Surrogate-model predictions

{"formula": "hafnon (HfSiO4)", "case": "W_Si-Y_Hf complex", "xc": "ML-predicted HSE06", "binding energy (positive if they attract) (W_Si(-1) + Y_Hf(-1) → W_Si–Y_Hf(-2)) [eV]": -0.14}
{"formula": "BeO", "case": "Hf in interstitial configuration in the +1 charge state, wurtzite", "xc": "surrogate r2SCAN", "activation energy for migration [eV]": 1.92}
{"formula": "4H-SiC", "case": "vacancy-mediated In_Si (V_Si partner) carrying total charge +3", "xc": "ML-HSE06", "migration enthalpy [eV]": 5.52}
{"formula": "In0.5Ga0.5As, with In and Ga in alternate (001) planes (the real alloy is mostly random)", "case": "Zr-on-In substitution directly beside Na at a site normally held by Ga", "xc": "surrogate HSE06", "neutral-state association energy [eV]": 0.95}
{"formula": "wurtzite GaN", "sg": "P63mc", "case": "Si_Ga-Be_i pair", "xc": "ML-predicted HSE06", "remark": "shallow levels aren't counted", "charge transition level (+3/+1) below the conduction band minimum [eV]": 0.39}
{"formula": "Hf0.5Zr0.5O2 in hafnia's polar orthorhombic form, with Hf and Zr in alternate (001) planes", "case": "In at a site normally held by Hf next to Sc at a site normally held by Hf", "xc": "ML-predicted HSE06", "remark": "shallow levels aren't counted", "ε(0/-2) − E_V [eV]": 1.18}
{"formula": "YF3", "sg": "Pnma", "case": "migration of interstitial S, orthorhombic, charge 0", "xc": "ML-estimated r2SCAN", "migration barrier [eV]": 0.59}
{"formula": "zinc-blende SiGe", "case": "single S atom replacing Ge as a nearest neighbour of interstitial H, an ordered alloy", "xc": "ML-estimated HSE06", "remark": "shallow levels aren't counted", "0/-1 transition level relative to the CBM (downward) [eV]": 0.05}